Surrogate-model predictions

| Compound | Symmetry | Case | Method | Result |
|---|---|---|---|---|
| wurtzite ZnO | P63mc | C on O's site next to Fe on Zn's site | ML-estimated hybrid DFT (HSE06) | binding energy E_b for (C_O–Fe_Zn)⁺ from C_O⁰ + Fe_Zn⁺ (energy cost of separating the pair) 0.84 eV |
| monoclinic hafnium oxide | - | fluorine substituting for oxygen complexed with carbon substituting for hafnium | ML-estimated hybrid DFT (HSE06) | binding energy E_b for (C_Hf–F_O)⁵⁻ from C_Hf⁴⁻ + F_O⁻ (energy cost of separating the pair) 2.39 eV |
| InGaZnO4 | P2/m | Cd on In's site next to P on O's site, an ordered alloy | ML-estimated hybrid DFT (HSE06) | binding energy E_b for neutral pair from neutral constituents (energy cost of separating the pair) 2 eV |
| sinoite (disilicon dinitride oxide) | - | lanthanum substituting for silicon complexed with fluorine substituting for nitrogen | estimated hybrid DFT (HSE06) | binding energy E_b for neutral pair from neutral constituents (energy cost of separating the pair) 3.47 eV |
| c-silicon | - | iron at an interstitial site complexed with substitutional arsenic | ML-estimated hybrid DFT (HSE06) | binding energy E_b for E_F at the CBM (energy cost of separating the pair) 0.09 eV |
| zinc blende gallium arsenide | F-43m | manganese at an interstitial site complexed with strontium substituting for gallium | estimated hybrid DFT (HSE06) | binding energy E_b for (Sr_Ga–Mnᵢ)⁰ from Sr_Ga⁻ + Mnᵢ⁺ (energy cost of separating the pair) 0.63 eV |
| anatase titanium dioxide | - | hafnium substituting for titanium complexed with bromine substituting for oxygen | surrogate hybrid DFT (HSE06) | binding energy E_b for (Br_O–Hf_Ti)³⁺ from Br_O³⁺ + Hf_Ti⁰ (energy cost of separating the pair) -0.16 eV |
| bixbyite yttrium oxide | - | oxygen monovacancy complexed with arsenic substituting for yttrium | surrogate hybrid DFT (HSE06) | binding energy E_b for (As_Y–V_O)⁴⁻ from As_Y⁴⁻ + V_O⁰ (energy cost of separating the pair) 2.09 eV |
| beta-silicon nitride | - | potassium substituting for silicon complexed with germanium substituting for silicon | surrogate hybrid DFT (HSE06) | binding energy E_b for E_F at midgap (energy cost of separating the pair) 0.01 eV |
| ordered Hf₀.₅Zr₀.₅O₂ | Pc | magnesium substituting for zirconium complexed with lanthanum substituting for hafnium, ordered alloy phase | estimated hybrid DFT (HSE06) | binding energy E_b for (La_Hf–Mg_Zr)³⁻ from La_Hf⁻ + Mg_Zr²⁻ (energy cost of separating the pair) -0.17 eV |
| monoclinic zirconia | P2₁/c | lithium at an interstitial site complexed with sodium substituting for zirconium | ML-predicted hybrid DFT (HSE06) | binding energy E_b for E_F at the CBM (energy cost of separating the pair) 1.01 eV |
| rutile germanium dioxide | P4₂/mnm | carbon at an interstitial site complexed with gallium substituting for germanium | ML-estimated hybrid DFT (HSE06) | binding energy E_b for E_F at the CBM (energy cost of separating the pair) 0.28 eV |